According to ML-r²SCAN, from the Fermi surface, Co3 Mg2 Sn1 (space group Cmmm, No. 65) has a mean intraband plasma frequency of 3.4 eV. At the ML-HSE06 with spin–orbit coupling level, Al$_{0.375}$Ga$_{0.625}$As$_{0.875}$P$_{0.125}$/In$_{0.3125}$Ga$_{0.6875}$As$_{0.8125}$P$_{0.1875}$, (001) orientation, at the in-plane lattice constant of GaAs (remark: this method failed a lab check) shows a conduction band offset of the second layer with respect to the first layer of -0.5 eV. At the ML-GGA-PBEsol level, Al1 Sc1 Si1 (space group Cmcm, No. 63) shows a modulus of elasticity in shear of 69 GPa. According to ML-r²SCAN+rVV10, amorphous Mo79Zr21 oxide (remark: a learned potential made the glass) has an E of 49 GPa. At the ML-r²SCAN level, Rh4 Sn1 (space group R-3m, No. 166) shows a modulus of elasticity in shear of 97 GPa. At the ML-r²SCAN level, Co3 H1 (space group I4/mmm, No. 139) shows a modulus of elasticity in shear of 100 GPa. According to ML-r²SCAN, non-crystalline Se-Hf-Ge (9 at.% Hf and 8 at.% Ge, balance Se) (remark: a learned potential made the glass) has a dielectric constant κ (static) of 10. At the ML-HSE level, Cd1 Cu3 Ga2 O12 Sb2 (space group Pn-3, No. 201) shows a high-frequency dielectric constant ε$_∞$ of 4.5. At the ML-r²SCAN+rVV10 level, double-layer Ti$_2$PS$_2$ (remark: this method failed a lab check) shows a W$_{sep}$ of 0.37 J/m^2. At the ML-r²SCAN level, a MgEr/InGaP$_2$(001) stack shows a specific interface energy γ$_i$ of -2.0 J/m^2. At the ML-r²SCAN+rVV10 level, Bi2 Sb6 Sn3 (space group R-3m, No. 166) shows a plasma energy ħω_p of 3.0 eV. At the ML-r²SCAN level, Bi1 O1 Sc3 (space group Pm-3m, No. 221) shows an E$_f$ of -1.4 eV per atom. At the ML-r²SCAN+rVV10 level, amorphous Zr45La29Ti15Si11 oxide (remark: a learned potential made the glass) shows a mass density of 5.2 g cm⁻³. According to ML-r²SCAN+rVV10, Al7 Ni4 Se2 (space group P-3m1, No. 164) (remark: without LO-TO splitting) has a highest Γ-point phonon frequency of 429 cm-1. According to ML-RPBE, Cr1 In2 Mn3 (010) (space group Cmmm, No. 65) has a CO adsorption energy (RPBE) of -1.3 eV. At the ML-r²SCAN+rVV10 level, Ba11 S3 Se9 Zn1 (space group P-43m, No. 215) (temp. 300 K) shows an isotopically pure κ$_{ph}$ of 2.3 W m⁻¹ K⁻¹.